Approximate values from a learned model for materials that may not exist.

ML-r²SCAN gives RuGaSr4O8 (space group No. 8) (absolute temperature 300 K) a κL (isotopically pure) of 2.9 W/(m·K).